These calculated values have been blurred a little, so none is exact

crystal; space group; system; method; remark; result
wurtzite GaN; P63mc; In on Ga's site next to Mn on Ga's site; approximate HSE06; -; (0/-1) level relative to the valence band maximum 1.66 eV
monoclinic hafnia; P21/c, #14; sulfur–tungsten defect pair (S_O–W_Hf); approximate HSE06; a level of S_O–W_Hf may be missing; binding energy (EF = Ev + Eg/2, energy released on pairing) -0.06 eV
4H-SiC; P63mc; B on C's site next to Sc on Si's site; approximate HSE06; B_C–Sc_Si can rearrange into a lower defect; (-1/-2) level relative to the valence band maximum 2.15 eV